Surrogate-model predictions

ML-predicted HSE06 gives Al occupying one Si site paired with F substituting for C at nearest-neighbour distance in 4H-SiC a pair binding energy at total charge 0 of 1.39 eV.